cubic Tb2MnCa(111) in Fm-3m
functional: ML-r2SCAN meta-GGA
work function: 2.83 eV